ML-HSE06 gives a-Ga₈Ge₃Sb₇S₈₂ (at.%) (remark: a learned potential made the glass) an estimated electronic band gap ignoring tail states of 2.32 eV.

ML-r²SCAN+rVV10 with HSE06 band edges gives Cu(001)/LiGaO₂(010) (β-NaFeO2 type) a Schottky barrier to the conduction band of 1.68 eV.

ML-r²SCAN with HSE06 band edges gives LaTe on InAlP2(001) (remark: this method failed a lab check) a Schottky barrier to the conduction band of 1.02 eV.

ML-HSE06 + spin-orbit coupling gives the In₀.₃₇₅Ga₀.₆₂₅As₀.₈₇₅Sb₀.₁₂₅–CdₓMg₁₋ₓS (x = 0.4375) heterointerface on a (110) InP substrate (remark: this method failed a lab check) a valence-band offset (In₀.₃₇₅Ga₀.₆₂₅As₀.₈₇₅Sb₀.₁₂₅ minus Cd₀.₄₃₇₅Mg₀.₅₆₂₅S) of 2.03 eV.